{"compound": "NiSe2", "space_group": "No. 58", "method": "ML-r²SCAN", "electronic contribution to the dielectric constant": 15.0}
{"compound": "Pb4ScTa3O13", "space_group": "R3m", "method": "ML-r²SCAN", "ion-clamped dielectric constant (r²SCAN)": 5.78}
{"compound": "CuRbSe4", "space_group": "No. 82", "method": "ML-r²SCAN", "ion-clamped dielectric constant (r²SCAN)": 7.61}
{"compound": "N2O5", "space_group": "P21/c", "method": "ML-HSE06", "electronic contribution to the dielectric constant": 2.40}
{"compound": "Ga7P5Se3", "space_group": "No. 156", "method": "ML-r²SCAN", "ion-clamped dielectric constant (r²SCAN)": 8.6}
{"compound": "Mn3Zr2F15", "space_group": "No. 204", "method": "ML-r²SCAN+U and HSE06", "electronic contribution to the dielectric constant": 2.19}
{"compound": "V2TiO6", "space_group": "No. 13", "method": "ML-r²SCAN+U", "electronic contribution to the dielectric constant": 7.71}
{"compound": "OsTl2F6", "space_group": "No. 164", "method": "ML-HSE06", "electronic contribution to the dielectric constant": 3.01}
{"compound": "SnCa3O5", "space_group": "No. 215", "method": "ML-r²SCAN", "electronic contribution to the dielectric constant": 3.22}
{"compound": "Sr5SnS6", "space_group": "No. 12", "method": "ML-HSE06", "electronic contribution to the dielectric constant": 4.99}
{"compound": "Ba3LaScO6", "space_group": "R-3c", "method": "ML-HSE06", "electronic contribution to the dielectric constant": 3.89}
{"compound": "TcSrO3", "space_group": "No. 140", "method": "ML-r²SCAN+U and HSE06", "electronic contribution to the dielectric constant": 5.99}